compound & symmetry & method & result \\
\hline
ZrTi2C & P3m1, trigonal & ML-r2SCAN, quasi-harmonic to first order & mean linear thermal expansion at 300 K by r2SCAN 6.1 10⁻⁶/K \\
MgSc5 & Cmmm, orthorhombic & ML-DFT (r2SCAN) & formation energy 0.05 eV per atom \\